Surrogate-model predictions

ML-predicted r2SCAN+rVV10 predicts that Fm-3m CaS(100) on P42/mnm MgSb2O6(001) has a work per unit area to separate the interface into two free surfaces of 1.18 J/m^2.

ML-predicted r2SCAN+rVV10 gives cubic GaAs(110) with a matlockite-type PbBrF(001) overlayer a work per unit area to separate the interface into two free surfaces of 0.19 J/m^2.